ML-DFT (r2SCAN) predicts that rhombohedral Zn₂Ba₂RbF₉ (R3m, rhombohedral) has an electron effective mass of 0.53 m_e.
ML-r2SCAN+rVV10 gives tetragonal SnIr₂Y₂ (P4/mbm, tetragonal) a predicted VBM–CBM gap of 0.00 eV.
ML-r2SCAN+rVV10 predicts that a Ba₂CaWO₆ (001) [I4/m]/BaSnO₃ (100) [Pm3̄m] junction, fit 3 (remark: this method failed a lab check) has a work of separation (WoS) of 2.96 J/m².
ML-r2SCANh gives Na2OsO5(O2) (P21) an ε_inf of 2.88.